Values estimated by a neural network (not calculations):

## orthorhombic Fe1 Lu1 O3 (space group Pnma, no. 62)
ML-HSE06, on the structure from r²SCAN results
ion-clamped dielectric constant from the HSE06 hybrid functional: 5.06

## trigonal Mn2 O6 Sn1 (space group P-31m, no. 162)
ML-HSE06 results
ε∞: 6.25

## C6H4B2P2AsCl6 (space group C2/c)
ML-r2SCAN results
ion-clamped dielectric constant (r²SCAN): 3.33

## orthorhombic Ca2 Mg1 P2 (space group Cmc21, no. 36)
ML-HSE06 results
ε∞: 6.91

## LiGaTi2O6 (space group R3)
ML-r²SCANh results
ε∞: 4.75

## Li2PbGeSe4 (space group I-42m)
ML-r2SCAN results
ion-clamped dielectric constant (r²SCAN): 8.0

## orthorhombic Fe2 O4 W1 (space group Pbca, no. 61)
ML-HSE06 results
ε∞: 6.04

## RbInO2 (space group P3)
ML-r2SCAN results
ion-clamped dielectric constant (r²SCAN): 3.28

## monoclinic O5 Si1 Sr1 Zr1 (space group C2/c, no. 15)
ML-HSE06 results
ε∞: 3.26

## Rb2CdFeCuF9 (space group Pmm2)
ML-HSE06 results
ε∞: 2.27

## orthorhombic Cd1 Cu1 O5 W1 (space group Pna21, no. 33)
ML-HSE06 results
ε∞: 4.65

## orthorhombic F1 N1 O3 Rb2 (space group Pnma, no. 62)
ML-HSE06 results
ε∞: 2.12

## Eu2GeSe4 (space group P21)
ML-r²SCAN and HSE06 results
ε∞: 6.21

## orthorhombic H3 K1 Zn1 (space group P212121, no. 19)
ML-r2SCAN results
ion-clamped dielectric constant (r²SCAN): 2.92

## monoclinic K2 Mg1 S1 Se3 Zr1 (space group Pm, no. 6)
ML-r2SCAN results
ion-clamped dielectric constant (r²SCAN): 5.69

## monoclinic F8 Sn2 W1 (space group C2/m, no. 12)
ML-HSE06 results
ε∞: 2.88

## orthorhombic Cr1 Ga20 O48 Y11 (space group P212121, no. 19)
ML-HSE06 results
ε∞: 3.81

## tetragonal Ba3 Lu2 Mo1 O9 (space group P4/n, no. 85)
ML-r²SCAN and r²SCAN+rVV10 results
ε∞: 4.68

## monoclinic Cu1 Mo1 O4 (space group C2/m, no. 12)
ML-HSE06 results
ε∞: 4.13

## orthorhombic Ba1 Cu1 Er1 Te3 (space group Cmcm, no. 63)
ML-r²SCAN and r²SCAN+rVV10 results
ε∞: 8.2

## monoclinic As2 Mg1 Si1 (space group C2/c, no. 15)
ML-r2SCAN results
ion-clamped dielectric constant (r²SCAN): 10.1

## triclinic Ca1 H12 N6 O2 Pd1 S4 Ti10 (space group P-1, no. 2)
ML-HSE06 results
ε∞: 8.1

## Ac2GaAlO6 (space group P4/mmm)
ML-r²SCAN and r²SCAN+rVV10 results
ε∞: 4.34

## tetragonal Ni3 S12 Se3 Sr1 W3 (space group I41/a, no. 88)
ML-r2SCAN results
ion-clamped dielectric constant (r²SCAN): 9.1

## Cu8Sb8TeS7O8 (space group P-1)
ML-r2SCAN results
ε∞: 9.9

## rhombohedral F14 Ge1 In2 Zn3 (space group R3, no. 146)
ML-HSE06 results
ε∞: 2.44

## triclinic Bi4 Hg2 S5 Se3 (space group P1, no. 1)
ML-HSE06, on the structure from r²SCAN+rVV10 results
ion-clamped dielectric constant from the HSE06 hybrid functional: 11.0

## Na2HgS2 (space group P21/c)
ML-r²SCAN+rVV10 and HSE06 results
ε∞: 4.36

## orthorhombic Ca1 K4 Se4 (space group Cmcm, no. 63)
ML-r2SCAN results
ion-clamped dielectric constant (r²SCAN): 3.80

## Ag2NiF4 (space group Pbam)
ML-HSE06 results
ε∞: 2.97

## GaTiTaO6 (space group P-421m)
ML-r2SCAN results
ε∞: 5.38

## monoclinic Cr2 Ga1 K1 O8 (space group C2/m, no. 12)
ML-HSE06, on the structure from r²SCANh results
ion-clamped dielectric constant from the HSE06 hybrid functional: 3.19